Machine-learning estimates, not calculations

Formula  Space group  System  Functional  Remark  Result
Hf0.5Zr0.5O2 in hafnia's polar orthorhombic form, with Hf and Zr in alternate (001) planes  -  nearest-neighbor pair of an extra, interstitial lithium atom and a Mn_Zr substitution  ML-predicted HSE06  shallow levels aren't counted  +2/+1 thermodynamic level (from VBM) 0.93 eV
4H-SiC  -  Zr at a Si site paired with a V_Si vacancy  ML-estimated HSE06  -  pair binding energy for a Fermi level at the valence band's top 0.25 eV
rutile GeO2  -  La_Ge substitution paired with an extra, interstitial beryllium atom  ML-estimated HSE06  -  binding energy of the complex formed via La_Ge(-1) + Be_i(+2) → La_Ge–Be_i(+1) 1.16 eV
hexagonal La2O3  P-3m1  one Zr atom in place of a host La atom and Li substituting for La on neighbouring sites  ML-HSE06  -  binding energy of the complex formed via Li_La(+1) + Zr_La(+1) → Li_La–Zr_La(+2) 0.37 eV
β-Ga2O3  -  first-neighbour pair formed by the N interstitial and the C_O substitutional defect  ML-predicted HSE06  -  binding energy (positive if they attract) (C_O(0) + N_i(-1) → C_O–N_i(-1)) 1.28 eV
cubic BN  -  Pt interstitial in charge state +2  ML-predicted HSE06  -  migration energy 2.2 eV
2H-MoS2  P63/mmc  N on S's site next to interstitial vanadium (V, which isn't a vacancy)  surrogate HSE06  -  pairing energy (energy cost of separating the pair) for Fermi level at the conduction band minimum 0.91 eV
ZB GaAs  -  F on As's site next to Sn on Ga's site  estimated HSE06  -  energy lowering upon pairing, F_As(0) + Sn_Ga(+1) → F_As–Sn_Ga(+1) 0.8 eV